Surrogate-model predictions

| Formula | Method | Remark | Result |
|---|---|---|---|
| Os(0001) on CaZrO3(001) (orthorhombic perovskite structure) | ML-estimated r²SCAN+rVV10 | this method failed a lab check: a work of adhesion's change between two substrates | work of separation (WoS) 1.7 J/m^2 |
| TiAlN$_{2}$(001) [rock salt (100)] on a SrBi$_{2}$O$_{4}$(100) substrate | ML-estimated r²SCAN+rVV10 | this method failed a lab check: work of separation | work of interfacial separation 0.9 J/m^2 |
| V$_{3}$Ge(100) on a SrO(100) substrate | ML-estimated r²SCAN+rVV10 | this method failed a lab check: work of separation | work of interfacial separation 1.3 J/m^2 |
| P-31c Ti3O(10-10) on P63/mmc Ti2AlC(0001) | ML-estimated r²SCAN+rVV10 | - | work of interfacial separation 3.5 J/m^2 |